Approximate values from a learned model for known or invented materials

At the ML-r2SCAN with HSE06 band edges level, interstitial Nb in Ni4Nb2O9 (P-3c1) (remark: further charges may be stable) shows a trap level Et − Ev (0/-) of 3.47 eV.